Crystal & Symmetry & Case & Theory & Remark & Result \\
\hline
amorphous zirconium oxynitride (N/(N+O) = 0.43) & - & - & ML-DFT-r2SCAN & a learned potential made the glass & zero-frequency dielectric constant 29.2 \\
LiPdF$_{5}$ & C2/c, No. 15 & - & ML-DFT-r2SCAN & - & electron band mass 2.13 mₑ \\
amorphous La$_{0.5}$Hf$_{0.3}$Zr$_{0.2}$O$_{1.75}$ & - & - & ML-DFT-r2SCAN & a learned potential made the glass & zero-frequency dielectric constant 23.4 \\
C$_{12}$H$_{9}$ClN$_{2}$O$_{2}$Mn & P$\bar{1}$, No. 2 & - & ML-r²SCAN+rVV10 & - & hole effective mass m$_{h}$* 23.0 mₑ \\
Ca2MgO3 & C2/c & - & ML-DFT-r2SCAN & - & electronic contribution to the dielectric constant from r2SCAN 3.44 \\
amorphous Ga18In17Te65 & - & - & ML-r²SCAN+rVV10 & a learned potential made the glass & dens. 5.55 g/cc \\
Sr$_{3}$MgCu$_{8}$O$_{16}$ & P2$_{1}$, No. 4 & - & ML-r²SCAN+U & - & hole effective mass m$_{h}$* 11.9 mₑ \\
Fe$_{5}$AlSi$_{4}$(100) & C2/m, No. 12 & - & an ML model of the study of adsorption in HSE06+D4 (starting from r²SCAN's structures) & - & H adsorption energy (HSE06+D4) -0.75 eV \\
Mo$_{3}$CoB$_{4}$ & Pm, No. 6 & - & ML-DFT-r2SCAN & - & shear modulus of elasticity 191 GPa \\
interface between crystalline Ti$_{3}$MoN$_{4}$ and a-HfO$_{2}$ & - & - & ML-DFT-r2SCAN & a learned potential made the glass; this method failed a lab check & effective work function 3.76 eV \\
Sr$_{2}$Ru$_{3}$O$_{10}$(10$\bar{1}$)/GaP(100) stack, fit 2 & - & - & ML-r²SCAN+rVV10 with HSE06 band edges & this method failed a lab check & n-type SBH 1.78 eV \\
CdSiAs$_{2}$ & I$\bar{4}$2d, No. 122 & Cd vacancy migration, ion charge: 2, path: the easiest & ML-HSE06 on a learned potential's paths & - & activation barrier for hopping 0.82 eV \\